These calculated values have been blurred a little, so none is exact.

Density functional theory with approximate HSE06 puts the binding energy (positive if they attract) (between neutral defects) for $\mathrm{Y_{Al}}$-$\mathrm{C_{Al}}$ in α-Al$_2$O$_3$ at about 0.15 eV.
The metastable transition level above valence band (-2/-3) for interstitial N next to interstitial N in monoclinic HfO2 (P21/c), according to approximate r²SCAN, is 3.2 eV.
The predicted conduction offset (film less substrate) for Pm-3m Ca3PN(110) on Fd-3m Si(110), using approximate r2SCAN+rVV10 with HSE06 band edges, is 0.38 eV.
Entry for C on O's site next to Zr on Si's site in alpha-quartz SiO2 (P3221) (remark: C_O–Zr_Si(+4) has rearranged away from the named sites; C_O–Zr_Si(+4) may not be converged; C_O–Zr_Si(+3) has rearranged away from the named sites; C_O–Zr_Si(+3) may not be converged; the host may rearrange around C_O–Zr_Si(+4); a lower state of C_O–Zr_Si(+4) may be missing): approximate HSE06 transition level above valence band (+4/+3) = 0.7 eV.
Checked the approximate r²SCAN segregation energy (from the interior of GaP) for H as an interstitial at the interface of GaP on Si(001) (1.69×10¹⁴ per cm²) and got -0.47 eV.
This section concerns Au migration by the vacancy mechanism in Ti (P63/mmc, hcp, on Ti's site, paired with a vacancy of Ti), whose top of the highest hop in which the guest moves in approximate r²SCAN is 0.7 eV.
The table lists the approximate r2SCAN with hybrid band edges electron barrier for GaN with an amorphous Al$_{0.7}$B$_{0.3}$O$_{0.91}$N$_{0.39}$ overlayer (remark: a learned potential made the glass; this method failed a lab check: barrier for electrons) as about 3.14 eV.
The value we adopt for the approximate r²SCAN top of the highest hop in which the guest moves of Co migration by the vacancy mechanism in Au (Fm-3m, fcc, on Au's site, paired with a vacancy of Au) is about 0.6 eV.
In the approximate r2SCAN (VASP, unrelaxed, spin orbit: False) description of the antimony impurity occupying silicon site 2 in plane 2, surrounded by 4 Si, at an amorphous Ti$_{0.33}$Si$_{0.67}$ contact on silicon (sample 4), the segregation energy from the bulk is about -0.60 eV.
Approximate r2SCAN+rVV10 with HSE06 band edges predicts the valence offset (film less substrate) for a BN(100) [F4̄3m]/BaSnF₆(101̄0) [R3̄] heterostructure to be about 4.7 eV.
For $\mathrm{Hf_{i}}$ diffusion in zinc-blende BN (q=+2), we find the approximate r²SCAN migration barrier (in all three dimensions) to be about 4.18 eV.
Using approximate r2SCAN+rVV10, we find that the work of separation for InNbO$_4$ (110) grown on InAs (110) is about 0.60 J/m².
For the electron barrier for a V$_6$C$_5$ (0001) contact to WS$_2$ (0001) (remark: this method failed a lab check: a barrier's change between two metals on one substrate), the approximate r2SCAN+rVV10 with HSE06 band edges value is 0.65 eV.
